ML-r2SCAN meta-GGA predicts that a neutral N vacancy in MgHf3N4 [I41/amd] (N-rich) has a formation energy of 4.1 eV.
ML-r2SCAN+rVV10 gives V(Mo)^{0} in Bi2MoO6 [C2/m] (Mo-rich) a formation energy of 11.4 eV.
ML-r2SCAN meta-GGA gives V(Ra)^{0} in Ra2CaIr6O12 [R-3] (Ra-rich) a formation energy of 5.6 eV.
ML-r2SCAN meta-GGA gives V(B)^{0} in Y7B4C4 [Immm] (B-rich) a formation energy of 2.3 eV.
ML-r2SCAN+rVV10 gives a neutral O vacancy in TiSnO4 [Pc] (O-rich) a formation energy of 4.3 eV.
ML-r2SCAN meta-GGA predicts that a neutral Ga vacancy in Ga2CuO4 [I4/mmm] (Ga-rich) has a formation energy of 7.0 eV.
ML-r2SCAN+rVV10 gives a neutral Se vacancy in MgHgSe2 [I-42d] (Se-rich) a formation energy of 2.3 eV.
ML-r2SCAN meta-GGA gives V(N)^{0} in Hf4CN3 [Pc] (N-rich) a formation energy of 3.6 eV.
ML-HSE06 hybrid DFT gives V(Se)^{0} in Ca3AgAlAs2Se2 [Cc] (Se-rich) a formation energy of 4.1 eV.
ML-r2SCAN meta-GGA gives V(N)^{0} in ScTi4N6 [Cmcm] (N-rich) a formation energy of 2.7 eV.
ML-r2SCAN meta-GGA gives V(Ge)^{0} in Fe5GaGe2 [R-3m] (Ge-rich) a formation energy of 0.8 eV.
ML-r2SCAN meta-GGA predicts that V(Rh)^{0} in WCrRh6 [Pbam] (Rh-rich) has a formation energy of 2.4 eV.
ML-r2SCAN meta-GGA gives V(O)^{0} in Cu5Ta3O12 [R3c] (O-rich) a formation energy of 2.2 eV.
ML-r2SCAN+rVV10 predicts that V(Y)^{0} in ordered YTe0.8S0.2 [I4/mmm] (Y-rich) has a formation energy of 0.5 eV.
ML-r2SCAN+rVV10 predicts that V(Te)^{0} in CrSnTe3 [R-3] (Te-rich) has a formation energy of 1.7 eV.
ML-r2SCAN meta-GGA predicts that V(Ir)^{0} in BaIrSi3 [I4mm] (Ir-rich) has a formation energy of 3.4 eV.
ML-r2SCAN meta-GGA predicts that V(O)^{0} in Na3Sr9Cd4Cu3O16 [C2/m] (O-rich) has a formation energy of 4.1 eV.
ML-r2SCAN+rVV10 predicts that V(Te)^{0} in RbTb2Ag3Te5 [Cmcm] (Te-rich) has a formation energy of 2.2 eV.
ML-r2SCAN meta-GGA gives a neutral O vacancy in KCN4HO5 [Cc] (O-rich) a formation energy of 1.1 eV.
ML-r2SCAN meta-GGA predicts that V(Mn)^{0} in Mn6ZnGaN2 [Fm-3m] (Mn-rich) has a formation energy of 0.9 eV.
ML-r2SCAN meta-GGA gives V(Ag)^{0} in AgZn2AlTe4 [I-42m] (Ag-rich) a formation energy of 0.7 eV.
ML-r2SCAN meta-GGA predicts that V(Sn)^{0} in MnLaRh4Sn2 [P4/mmm] (Sn-rich) has a formation energy of 3.0 eV.
ML-r2SCAN meta-GGA predicts that V(Ni)^{0} in Cr3Ga2Ni3 [P-4c2] (Ni-rich) has a formation energy of 1.0 eV.
ML-r2SCAN meta-GGA predicts that V(La)^{0} in Au8La [Immm] (La-rich) has a formation energy of 4.0 eV.
ML-r2SCAN meta-GGA gives V(Tb)^{0} in Tb4PSe [P2/m] (Tb-rich) a formation energy of 1.9 eV.
ML-r2SCAN meta-GGA gives V(Te)^{0} in Hg2BeTe3 [Imm2] (Te-rich) a formation energy of 1.4 eV.
ML-r2SCAN meta-GGA gives a neutral O vacancy in Sr2GaTaO6 [Fm-3m] (O-rich) a formation energy of 5.9 eV.
ML-r2SCAN meta-GGA gives a neutral Nb vacancy in HfNb2 [Fd-3m] (Nb-rich) a formation energy of 2.3 eV.
ML-r2SCAN+rVV10 gives a neutral Te vacancy in HgTe [P63mc] (Te-rich) a formation energy of 1.5 eV.
ML-r2SCAN meta-GGA gives V(O)^{0} in CuFeAsO6 [C2/c] (O-rich) a formation energy of 1.3 eV.
ML-r2SCAN meta-GGA predicts that V(N)^{0} in Sr2Nd2In5Sn2N11 [P2/m] (N-rich) has a formation energy of 0.6 eV.
ML-r2SCAN meta-GGA predicts that a neutral Ge vacancy in Ag4Ge8Al3CrTe16 [P-4m2] (Ge-rich) has a formation energy of 0.2 eV.